## AgAuF4(100) (I4/mcm)/Ta3N5(110) (Cmcm) heterojunction
ML-r2SCAN+rVV10 with HSE06 band edges results
Ev(AgAuF4) - Ev(Ta3N5): -0.9 eV

## BaGeO3(001) (P212121)/NaAlSe2(01-12) (R-3m) heterojunction
ML-r2SCAN+rVV10 with HSE06 band edges results
Ev(BaGeO3) - Ev(NaAlSe2): -1.9 eV

## Pa-3 PtP2(100) on Fm-3m Rb2TeCl6(111)
ML-r2SCAN+rVV10 with HSE06 band edges results
Ev(PtP2) - Ev(Rb2TeCl6): 1.4 eV

## PaOBr3(001) (C2/m)/AgGaSe2(110) (I-42d) heterojunction
ML-r2SCAN+rVV10 with HSE06 band edges results
Ev(PaOBr3) - Ev(AgGaSe2): -1.6 eV

## Sr3SiO(100) (Pnma)/CaO(100) (Fm-3m) heterojunction
ML-r2SCAN+rVV10 with HSE06 band edges results
Ev(Sr3SiO) - Ev(CaO): 3.9 eV

## AlF3(10-11) (R-3c)/CuGaSe2(103) (I-42d) heterojunction
ML-r2SCAN+rVV10 with HSE06 band edges results
Ev(AlF3) - Ev(CuGaSe2): -6.6 eV

## MoS2(0001) (P63/mmc)/Cu2ZnSnS4(001) (I-4) heterojunction
ML-r2SCAN+rVV10 with HSE06 band edges results
Ev(MoS2) - Ev(Cu2ZnSnS4): -0.4 eV

## CdS(100) (F-43m)/Ge(110) (Fd-3m) heterojunction
ML-r2SCAN+rVV10 with HSE06 band edges results
Ev(CdS) - Ev(Ge): -1.8 eV

## Sm2O2S(01-11) (P-3m1)/Ge(111) (Fd-3m) heterojunction
ML-r2SCAN+rVV10 with HSE06 band edges results
remark: 4f levels left out
Ev(Sm2O2S) - Ev(Ge): -2.5 eV

## Fm-3m Cs2PtCl6(111) on Fm-3m Rb2PtCl6(111)
ML-r2SCAN+rVV10 with HSE06 band edges results
Ev(Cs2PtCl6) - Ev(Rb2PtCl6): 0.0 eV

## InGa3N4(010) (Cm) [wurtzite (11-20)]/Si(111) (Fd-3m) heterojunction
ML-r2SCAN+rVV10 with HSE06 band edges results
Ev(InGa3N4) - Ev(Si): -1.4 eV

## RbAu(110) (Pm-3m)/ZrO2(110) (Pca21) heterojunction
ML-r2SCAN+rVV10 with HSE06 band edges results
Ev(RbAu) - Ev(ZrO2): 2.9 eV